Surrogate-model predictions

Compound & Symmetry & Case & Functional & Result \\
\hline
cubic GaAs & - & Li occupying one Ga site adjacent to one Mg atom in place of a host Ga atom & ML-estimated HSE06 & complex binding energy with E_F at the valence band's top 0.28 eV \\
beta-Ga2O3 & C2/m & nearest-neighbour pair of C occupying one Ga site and an interstitial Li atom & ML-predicted HSE06 & binding energy of the neutral pair 0.92 eV \\
4H-SiC & P63mc & complex of a Sb atom occupying a C site and a C vacancy & estimated HSE06 & binding energy with the Fermi level at the valence band's top 0.6 eV \\
zircon, ZrSiO4 & - & W in place of one Zr atom beside Hf in place of one Si atom & ML-HSE06 & energy gain upon Hf_Si(0) + W_Zr(-3) → Hf_Si–W_Zr(-3) 0.56 eV \\
diamond cubic Si & - & Ag in place of one Si atom paired with a Cl interstitial & surrogate HSE06 & association energy for Ag_Si(-1) + Cl_i(+1) → Ag_Si–Cl_i(0) 1.28 eV \\
2H-WSe2 & - & nearest-neighbour pair of the O_i defect and the Be_W substitutional defect & ML-HSE06 & binding energy for Be_W(-2) + O_i(0) → Be_W–O_i(-2) 0.58 eV \\
SiGe, ordered as zinc blende (the real alloy is random) & - & Au on Si's site next to Ga on Si's site & ML-estimated HSE06 & energy released by the reaction Au_Si(0) + Ga_Si(-1) + h⁺ → Au_Si–Ga_Si(0) 0.19 eV \\
rutile SnO2 & P42/mnm & In substituting for Sn beside Hf in place of one Sn atom & surrogate HSE06 & binding energy for E_F pinned at the conduction band's bottom 0.11 eV \\
monoclinic HfO2 & P21/c & aluminum atom occupying a hafnium site next to a Cu_i interstitial & ML-predicted HSE06 & binding energy of the 0 complex 1.07 eV \\
hafnon (HfSiO4) & - & Al on the Hf sublattice and one Cd atom in place of a host Si atom side by side & estimated HSE06 & binding energy associated with Al_Hf(-1) + Cd_Si(0) → Al_Hf–Cd_Si(-1) 1.14 eV \\
zinc-blende AlAs & F-43m & N_As-Cl_i complex & ML-estimated HSE06 & binding energy (positive if they attract) (N_As(0) + Cl_i(-1) → N_As–Cl_i(-1)) 0.67 eV \\
bromellite (BeO) & - & Mo on Be's site next to W on Be's site & ML-predicted HSE06 & charge-conserving binding energy for Mo_Be(+2) + W_Be(+3) → Mo_Be–W_Be(+5) -3.44 eV \\
bixbyite In2O3 & Ia-3 & interstitial H next to interstitial Na & surrogate HSE06 & energy gain upon H_i(+1) + Na_i(+1) → H_i–Na_i(+2) -0.21 eV \\
zinc-blende InP & F-43m & Zn-on-In substitution immediately neighbouring an interstitial Ni atom & ML-HSE06 & energy released by the reaction Zn_In(-1) + Ni_i(0) → Zn_In–Ni_i(-1) 0.23 eV \\
wurtzite AlN & - & C_N-Mn_Al pair & ML-estimated HSE06 & binding energy in the neutral charge state 1.32 eV \\
wurtzite GaN & P63mc & complex of an Y_Ga substitution and a nitrogen vacancy & surrogate HSE06 & binding energy of the pair in charge state +3 0.42 eV \\